Machine-learning estimates.

| formula | space group | theory | remark | result |
|---|---|---|---|---|
| MgHgS2 | R-3m | ML-r²SCAN+rVV10 | - | bulk modulus B 49 GPa |
| P4/mmm NbRu(101) on I41/amd HfSiO4(110) | - | ML-r²SCAN+rVV10 with HSE06 band edges | this method failed a lab check | electron barrier height 2.3 eV |
| Zn3Pd4Cr | P4/mmm | ML-DFT-r2SCAN | - | ΔEf -0.5 eV atom⁻¹ |
| SiO2/HfO2 (amorphous, oxide dipole layer with Ag/Li = 75/25) | - | ML-DFT-r2SCAN | a learned potential made the glass; this method failed a lab check; the HfO2 is largely crystalline | threshold-voltage change (ΔVTH) -0.98 V |